Machine-learning estimates, not calculations

estimated r²SCAN+rVV10 gives sodium chloride (100) (Fm-3m) deposited on zinc chloride (010) (Pna2_1) a work of separation of 0.3 J/m². estimated r²SCAN+rVV10 predicts that Cmcm HfSi2(021) on R-3m BaGeF6(11-20) (remark: this method failed a lab check: work of separation) has a work of separation of 0.35 J/m².